Machine-learning estimates, not calculations

Task: estimate the estimated r²SCAN+rVV10 result for Fm-3m VN(100) on P63/mmc MnTe(10-10) (remark: this method failed a lab check: work of separation).
Answer: W_sep 0.6 J m-2

Q: What does estimated r²SCAN+rVV10 give for the orthorhombic perovskite barium titanate (100)/cubic germanium telluride (100) interface?
A: The W_sep is 0.9 J m-2.

Task: estimate the estimated r²SCAN+rVV10 result for Pm-3m HfIr3(111) on Pm-3m Ni3Si(111).
Answer: W_sep 4.7 J m-2

Q: What does estimated r²SCAN+rVV10 give for the orthorhombic diniobium carbide (100)/tetragonal tin dioxide (100) interface (remark: this method failed a lab check: work of separation)?
A: The W_sep is 4 J m-2.

Task: estimate the estimated r²SCAN+rVV10 result for the monoclinic tantalum diarsenide (10-1)/orthorhombic TaNi3(100) interface.
Answer: W_sep 2.8 J m-2

Q: What does estimated r²SCAN+rVV10 give for the hcp erbium(10-10)/hexagonal Zr3Al3C5(0001) interface?
A: The W_sep is 3.1 J m-2.

Task: estimate the estimated r²SCAN+rVV10 result for the cubic trimolybdenum silicide (100)/monoclinic Cu6Sn5(001) interface.
Answer: W_sep 3.2 J m-2

Q: What does estimated r²SCAN+rVV10 give for Cmcm YSi(001) on I41/amd Sn(110)?
A: The W_sep is 1.7 J m-2.